Neural-network predictions for known or invented materials.

Calculations on interstitial hydrogen in CaSe in Fm-3m (at the defect's most favorable μ limit) with ML-r2SCAN+rVV10 with HSE06 band edges (remark: further charges may be stable) yield a formation energy with Fermi level in mid gap of 2.24 eV.

Calculations on a vacancy on the boron sublattice in CaSc9ZrO15(BO3) in P63/m (at the defect's most favorable μ limit) with ML-r2SCAN with HSE06 band edges (remark: further charges may be stable) yield a formation energy with Fermi level in mid gap of 2.45 eV.

Calculations on antisite gallium on the lutetium sublattice in LuGaCu8Te5Se2 in P4/m (at the defect's most favorable μ limit) with ML-r2SCAN+rVV10 with HSE06 band edges (remark: further charges may be stable) yield a formation energy with Fermi level in mid gap of 0.70 eV.

Calculations on antisite tin on the zinc sublattice in chalcopyrite ZnSnSb2 (at the defect's most favorable μ limit) with ML-r2SCAN+rVV10 with HSE06 band edges (remark: further charges may be stable) yield a formation energy with Fermi level in mid gap of 0.95 eV.

Calculations on a silicon substitutional on arsenic in CsAc3SbAsTe2 in P2/m (at the defect's most favorable μ limit) with ML-r2SCAN with HSE06 band edges (remark: further charges may be stable) yield a formation energy with Fermi level in mid gap of 0.94 eV.

Calculations on a vacancy on the oxygen sublattice in H21C22N5O6 in Pm (at the defect's most favorable μ limit) with ML-r2SCAN with HSE06 band edges (remark: further charges may be stable) yield a formation energy with Fermi level in mid gap of 0.29 eV.

With an ML model of the study of a defect (r2SCAN, against HSE06's band edges), we obtain for interstitial boron in Fe2TiSi in Cm (remark: further charges may be stable) a defect's formation energy in mid-gap, under the growth that favours it of 3.27 eV.

Calculations on a nickel substitutional on magnesium in K2Mg4TiF14 in C2/m (at the defect's most favorable μ limit) with ML-r2SCAN with HSE06 band edges (remark: further charges may be stable) yield a formation energy with Fermi level in mid gap of -0.12 eV.

With ML-r2SCAN+rVV10 with HSE06 band edges, we obtain for a fluorine substitutional on tellurium in CdTe in F-43m (at the defect's most favorable μ limit) (remark: further charges may be stable) a formation energy with Fermi level in mid gap of 1.33 eV.

With ML-r2SCAN+rVV10 with HSE06 band edges, we obtain for a niobium substitutional on zirconium in Zr3Sn2Se8 in C2/m (at the defect's most favorable μ limit) (remark: further charges may be stable) a formation energy with Fermi level in mid gap of 0.54 eV.

With ML-r2SCAN with HSE06 band edges, we obtain for a nitrogen substitutional on oxygen in Hf2Mg2Tl4Si9O26 in P-1 (at the defect's most favorable μ limit) (remark: further charges may be stable) a formation energy with Fermi level in mid gap of 2.12 eV.

Calculations on a nitrogen substitutional on selenium in Sr2Ge2Se5 in P21/c (at the defect's most favorable μ limit) with ML-r2SCAN+rVV10 with HSE06 band edges (remark: further charges may be stable) yield a formation energy with Fermi level in mid gap of 2.34 eV.